Q: What does ML-HSE06 with spin–orbit coupling give for the Cd0.4375Zn0.5625Te/MgTe heterojunction, strained to Hg0.125Cd0.875Te (001) (remark: this method failed a lab check)?
A: The conduction band offset of the second layer with respect to the first layer is 0.8 eV.

Task: estimate the ML-HSE06 with spin–orbit coupling result for GaP/In0.375Al0.3125Ga0.3125As0.875Sb0.125 on GaAs0.3125Sb0.6875(001) (remark: this method failed a lab check).
Answer: conduction band offset of the second layer with respect to the first layer 0.1 eV

Q: What does ML-HSE06 with spin–orbit coupling give for the CdTe/Cd0.875Hg0.125Te heterojunction, strained to Cd0.0625Mg0.9375Te (001) (remark: this method failed a lab check)?
A: The conduction band offset of the second layer with respect to the first layer is -0.2 eV.

Task: estimate the ML-HSE06 with spin–orbit coupling result for the CdSe0.75S0.25/Al0.5625In0.4375As heterojunction, strained to In0.25Al0.75Sb (001) (remark: this method failed a lab check).
Answer: conduction band offset of the second layer with respect to the first layer 0.4 eV

Task: estimate the ML-HSE06 with spin–orbit coupling result for AlN/Cd0.125Zn0.875O on Al0.9375Ga0.0625N(0001) (remark: this method failed a lab check).
Answer: conduction band offset of the second layer with respect to the first layer -1.6 eV

Q: What does ML-HSE06 with spin–orbit coupling give for the Ga0.3125In0.6875As/In0.1875Al0.8125As0.5625Sb0.4375 heterojunction, strained to In0.0625Al0.9375Sb (001) (remark: this method failed a lab check)?
A: The conduction band offset of the second layer with respect to the first layer is 1.1 eV.

Q: What does ML-HSE06 with spin–orbit coupling give for the Ga0.625In0.375As/ZnSe heterojunction, strained to In0.6875Ga0.3125P (001) (remark: this method failed a lab check)?
A: The conduction band offset of the second layer with respect to the first layer is 0.5 eV.

Q: What does ML-HSE06 with spin–orbit coupling give for the Ga0.9375Al0.0625As/In0.5Al0.5As0.1875P0.8125 heterojunction, strained to GaAs (001) (remark: this method failed a lab check)?
A: The conduction band offset of the second layer with respect to the first layer is 0.2 eV.

Task: estimate the ML-HSE06 with spin–orbit coupling result for the Ga0.75In0.25As/Al0.25In0.75P heterojunction, strained to InP (110) (remark: this method failed a lab check).
Answer: conduction band offset of the second layer with respect to the first layer 0.6 eV

Task: estimate the ML-HSE06 with spin–orbit coupling result for the Ga0.4375In0.5625P/In0.375Al0.3125Ga0.3125P heterojunction, strained to In0.25Ga0.75As (001) (remark: this method failed a lab check).
Answer: conduction band offset of the second layer with respect to the first layer 0.1 eV

Task: estimate the ML-HSE06 with spin–orbit coupling result for the Al0.3125In0.6875As/Al0.875In0.125Sb heterojunction, strained to GaSb (001) (remark: this method failed a lab check).
Answer: conduction band offset of the second layer with respect to the first layer 1.0 eV

Task: estimate the ML-HSE06 with spin–orbit coupling result for the Al0.5In0.5As/AlSb0.5As0.5 heterojunction, strained to InP (110) (remark: this method failed a lab check).
Answer: conduction band offset of the second layer with respect to the first layer 0.4 eV

Q: What does ML-HSE06 with spin–orbit coupling give for the In0.1875Al0.625Ga0.1875As/In0.3125Ga0.6875As0.4375P0.5625 heterojunction, strained to Al0.75Ga0.25As (001) (remark: this method failed a lab check)?
A: The conduction band offset of the second layer with respect to the first layer is -0.3 eV.

Q: What does ML-HSE06 with spin–orbit coupling give for the Ge0.65625Si0.34375/CdS heterojunction, strained to GaAs (001) (remark: this method failed a lab check)?
A: The conduction band offset of the second layer with respect to the first layer is -0.5 eV.

Task: estimate the ML-HSE06 with spin–orbit coupling result for AlAs0.8125Sb0.1875/AlAs0.4375Sb0.5625 on InP(110) (remark: this method failed a lab check).
Answer: conduction band offset of the second layer with respect to the first layer 0.0 eV

Task: estimate the ML-HSE06 with spin–orbit coupling result for the In0.5Al0.1875Ga0.3125As/In0.25Al0.375Ga0.375As0.25Sb0.75 heterojunction, strained to InAs (110) (remark: this method failed a lab check).
Answer: conduction band offset of the second layer with respect to the first layer 0.9 eV

Q: What does ML-HSE06 with spin–orbit coupling give for the Al0.125In0.875As/GaSb heterojunction, strained to InAs (001) (remark: this method failed a lab check)?
A: The conduction band offset of the second layer with respect to the first layer is 0.8 eV.

Q: What does ML-HSE06 with spin–orbit coupling give for the Cd0.4375Mg0.5625S0.9375Se0.0625/Mg0.75Zn0.25Se heterojunction, strained to InP (001) (remark: this method failed a lab check)?
A: The conduction band offset of the second layer with respect to the first layer is 0.4 eV.

Task: estimate the ML-HSE06 with spin–orbit coupling result for the In0.25Ga0.75As0.6875Sb0.3125/In0.1875Al0.8125As0.25Sb0.75 heterojunction, strained to GaSb (001) (remark: this method failed a lab check).
Answer: conduction band offset of the second layer with respect to the first layer 1.1 eV

Task: estimate the ML-HSE06 with spin–orbit coupling result for the AlP0.4375As0.5625/Ga0.5Al0.5P heterojunction, strained to GaP (110) (remark: this method failed a lab check).
Answer: conduction band offset of the second layer with respect to the first layer 0.4 eV

Task: estimate the ML-HSE06 with spin–orbit coupling result for the GaSb0.8125As0.1875/In0.75Al0.25As0.5625Sb0.4375 heterojunction, strained to InP (001) (remark: this method failed a lab check).
Answer: conduction band offset of the second layer with respect to the first layer -0.3 eV

Q: What does ML-HSE06 with spin–orbit coupling give for the InP0.5As0.5/Al0.3125Ga0.6875As0.5625Sb0.4375 heterojunction, strained to InP (001) (remark: this method failed a lab check)?
A: The conduction band offset of the second layer with respect to the first layer is 0.6 eV.

Q: What does ML-HSE06 with spin–orbit coupling give for GaAs0.3125P0.6875/Al0.6875Ga0.3125As0.625Sb0.375 on GaAs(001) (remark: this method failed a lab check)?
A: The conduction band offset of the second layer with respect to the first layer is 0.0 eV.

Task: estimate the ML-HSE06 with spin–orbit coupling result for the Al0.5625Ga0.4375As0.875P0.125/Al0.625In0.375As heterojunction, strained to InP (001) (remark: this method failed a lab check).
Answer: conduction band offset of the second layer with respect to the first layer 0.0 eV